Compound & Space group & System & Method & E$_{surf}$ [J/m2] \\
\hline
PaPt$_5$ & P6/mmm & (0001) surface plane & ML-r2SCAN & 1.73 \\